Estimates for ideal, clean interfaces

crystal; method; remark; ideal work of separation [J m⁻²]
Fm-3m Au(100) on Pnma YF3(010); ML-estimated r2SCAN+rVV10; this method failed a lab check: work of separation; 0.4
chalcopyrite-type CuPN2 (101) covered by bcc Cr (100); ML-estimated r2SCAN+rVV10; this method failed a lab check: work of separation; 2.8
monoclinic MoO2 (100) covered by cubic ZrRh3 (110); ML-estimated r2SCAN+rVV10; -; 2.3
I4/mmm Sr2TiO4(110) on I4/mcm AgAuF4(101); ML-estimated r2SCAN+rVV10; -; 1
MgB-terminated aluminium diboride-structured MgB2 (10−14) with a Sb (0001) overlayer; ML-estimated r2SCAN+rVV10; this method has passed no lab check, and failed one on pairs that react; 0.9
cubic ZrRh3 (110) covered by orthorhombic Pd3B (001); ML-estimated r2SCAN+rVV10; -; 4
P-3m1 SrZn2As2(0001) on R-3m Sb2Te2Se(0001); ML-estimated r2SCAN+rVV10; -; 0.5
P4/mcc NbTe4(100) on P-3m1 BaMg2Sb2(10-11); ML-estimated r2SCAN+rVV10; this method failed a lab check: work of separation; 0.5
R-3m Bi(01-12) on Cmcm CsCuO(110); ML-estimated r2SCAN+rVV10; this method failed a lab check: work of separation; 0.3
rhombohedral ZnTiO3 (0001) covered by cubic KCl (100); ML-estimated r2SCAN+rVV10; -; 0.7
I-43d Sc4C3(110) on Cmc21 BaZnF4(010); ML-estimated r2SCAN+rVV10; -; 1.2
Fm-3m ZrC(100) on Pnma SnSe(100); ML-estimated r2SCAN+rVV10; this method failed a lab check: work of separation; 0.7
orthorhombic Ru5Si3 (010) covered by β′-TaRu (110); ML-estimated r2SCAN+rVV10; -; 5
Pnma SrCaGe(001) on C2/c Nb2O5(100); ML-estimated r2SCAN+rVV10; -; 1.1
trigonal TiS2 (0001) covered by antiperovskite Ti3AlN (100); ML-estimated r2SCAN+rVV10; this method failed a lab check: work of separation; 2.1
bcc Mo (110) covered by β-Ta2N (0001); ML-estimated r2SCAN+rVV10; -; 6.3
R-3m B6As(0001) on P63/mmc WSe2(0001); ML-estimated r2SCAN+rVV10; -; 0.5
Fm-3m ZrB12(110) on Fm-3m Rb2Te(110); ML-estimated r2SCAN+rVV10; this method failed a lab check: work of separation; 0.9
P63/mmc Os(10-10) on P21/m HfS3(001); ML-estimated r2SCAN+rVV10; this method failed a lab check: work of separation; 1.4
orthorhombic Na2PtO2 (011) covered by rhombohedral MoB2 (10-14); ML-estimated r2SCAN+rVV10; this method failed a lab check: work of separation; 1
rock-salt ErAs (100) covered by orthorhombic Fe3Al2Si4 (021); ML-estimated r2SCAN+rVV10; -; 1.8
Al(001) on Ta2C(01−11) (anti-CdI2 structure); ML-estimated r2SCAN+rVV10; this method has passed no lab check, and failed one on pairs that react; 3.1
tetragonal CrO2 (100) covered by tetragonal TaP (101); ML-estimated r2SCAN+rVV10; -; 2.4
cubic ZrB12 (111) covered by monoclinic Nb6C5 (11-1); ML-estimated r2SCAN+rVV10; -; 4.1
Ga(010) on YB2(10−11) (aluminium diboride structure); ML-estimated r2SCAN+rVV10; this method has passed no lab check, and failed one on pairs that react; 2.4
rhombohedral RbNdS2 (10-14) covered by orthorhombic GeF2 (011); ML-estimated r2SCAN+rVV10; -; 0.9
Pm-3m FeNi3(111) on Fd-3m C(100); ML-estimated r2SCAN+rVV10; this method failed a lab check: work of separation; 4.1
hexagonal NbSe2 (0001) covered by hexagonal Ti2InN (0001); ML-estimated r2SCAN+rVV10; -; 3
tetragonal LaOF (001) covered by cubic CaS (100); ML-estimated r2SCAN+rVV10; -; 1.4
orthorhombic ZnSiN2 (100) covered by hexagonal BaAgSb (10-12); ML-estimated r2SCAN+rVV10; -; 1.4
bcc V (110) covered by tetragonal Ta2Ni (110); ML-estimated r2SCAN+rVV10; -; 5.2
Pm-3m HfRu(100) on Cmcm TiSi2(001); ML-estimated r2SCAN+rVV10; -; 4.5